Properties predicted by machine learning (not first-principles results)

At the ML-r²SCAN+rVV10 level, Ba2CaCo3Sb4 [P-4m2, #115] shows a Drude plasma energy ħΩ_p of 2.03 eV.
At the ML-r²SCAN+rVV10 level, ScHf3Se8 [C2/m, #12] shows an estimated electronic band gap of 0.00 eV.
According to ML-DFT-r2SCAN, amorphous Al56Mg27Si14B3 oxide (remark: a learned potential made the glass) has an εs of 7.9.
According to ML-DFT-r2SCAN, Y4HfC4 [C2/m, #12] has a shear modulus G of 65 GPa.
According to ML-DFT-r2SCAN, SrNi2F6 [Pbcn, #60] has a bulk modulus B of 81 GPa.
At the ML-HSE06 with spin–orbit coupling level, the Si0.5625Ge0.40625Sn0.03125/Si1−xSnx (x = 0.0625) heterojunction grown on GaAs(110) (remark: this method failed a lab check) shows a conduction-band offset (Si0.9375Sn0.0625 minus Si0.5625Ge0.40625Sn0.03125) of -0.20 eV.
At the ML-r²SCAN+rVV10 level, Na13Sb3W2S20 [P2_1/c, #14] shows an estimated electronic band gap of 1.91 eV.
According to ML-r²SCAN+U, Cs4MnCoAgCl10 [P-1, #2] has an estimated electronic band gap of 0.42 eV.
According to ML-r²SCAN with HSE06 band edges, a Cr3Ge contact on ZnTe (001) (remark: this method failed a lab check) has a Schottky barrier Φn of 1.40 eV.
According to ML-DFT-r2SCAN, Bi7InSb8O32 [C2] has an orientation-averaged linear expansion coefficient α(300 K) of 6.5 ppm/°C.
At the ML-r²SCAN with HSE06 band edges level, C49-TiSi2 on AlGaN2(000-1) (remark: this method failed a lab check) shows a Schottky barrier Φn of 1.56 eV.
According to ML-DFT-r2SCAN, a neutral vacancy on the O sublattice in BaCa2Ge3O9 [P-1, #2] (O-rich conditions) has a formation energy of 3.20 eV.
At the ML-RPBE level, the (100) face of YPtZnAl2 [I4mm, #107] shows a *OH adsorption energy ΔE from RPBE of -1.50 eV.
At the ML-DFT-r2SCAN level, the (0001) surface of NbCu [R-3m] shows a specific surface energy of 2.07 J/m^2.
At the ML-r²SCAN+U level, Al8Ti3O15 [P2/m, #10] shows an estimated electronic band gap of 0.98 eV.
At the ML-r²SCAN+rVV10 with HSE06 band edges level, 1L-PtS2 contacted by Pt3Sn (111) (remark: this method failed a lab check) shows a Schottky barrier Φn of 1.05 eV.
At the ML-r²SCAN with HSE06 band edges level, a vacancy on the O sublattice in Ag2VO2(SbO4) [P-1, #2] (in the growth regime where the defect forms most readily) (remark: further charges may be stable) shows an energy of defect formation with the Fermi level at the gap centre of 1.36 eV.
At the ML-r²SCAN+rVV10 level, the MgSiN2 (100)/ZnSb2O6 (100) interface (remark: this method failed a lab check) shows a separation work of 2.81 J/m^2.
According to ML-DFT-r2SCAN, KP [P3_221, #154] has a r2SCAN high-frequency relative permittivity of 5.57.
At the ML-r²SCAN+rVV10 level, Si29.9Ba2.9P2.9O53.4N10.9 glass (remark: a learned potential made the glass) shows a modulus of elasticity of 78 GPa.
According to ML-DFT-r2SCAN, Mg9Ti3Mn4Au8 [P4/mmm] has a bulk resistivity at room temperature of 28.7 uOhm cm.
At the ML-r²SCAN+rVV10 level, SrP2 [I4mm, #107] shows a hole effective mass mp* of 0.75 m_e.
According to ML-r²SCAN+rVV10, Ag15Cd8WBi8Te8Se24 [P1, #1] has an estimated electronic band gap of 0.10 eV.
According to ML-r²SCAN+rVV10 with HSE06 band edges, IrF3 (10-11) on RuSi (100) has a valence-band offset (IrF3 minus RuSi) of -0.83 eV.
According to ML-DFT-r2SCAN, Hf25.6B14.4O34.8N25.2 glass (remark: a learned potential made the glass) has an εs of 17.3.
According to ML-r²SCAN+rVV10, the NaCl (100)/KNdTe2 (10-14) interface (remark: this method failed a lab check) has a separation work of 0.35 J/m^2.
According to an ML model of a dielectric-dependent hybrid with spin–orbit coupling, CaZr0.25Hf0.75O3/LaGa0.5Sc0.5O3 on YScO3(001) (remark: this method failed a lab check) has a valence-band offset (CaZr0.25Hf0.75O3 minus LaGa0.5Sc0.5O3) of -0.42 eV.
According to ML-DFT-r2SCAN, an amorphous SiO2/HfO2 gate stack with 75% B–25% Li oxide dipole layer (remark: a learned potential made the glass; this method failed a lab check; the HfO2 is largely crystalline) has a change in threshold voltage of -0.582 V.
At the ML-r²SCAN+U on a learned potential's paths level, Y migration by the interstitial mechanism in YFeSc2O6 [Pc] (charge: 2, path: the easiest) shows a migration energy barrier of 1.50 eV.
At the ML-r²SCAN+U level, a neutral vacancy on the O sublattice in CaFe4O6 [Cmcm, #63] (O-rich conditions) shows a formation energy of 4.30 eV.
At the ML-DFT-r2SCAN level, Ca8IrBi2 [C2/m, #12] shows a ΔHf of -0.57 eV/atom.
According to ML-DFT-HSE06, interstitial Se in BaSe [P6_3mc, #186] (remark: further charges may be stable) has a (+/0) charge transition level above the VBM of 0.41 eV.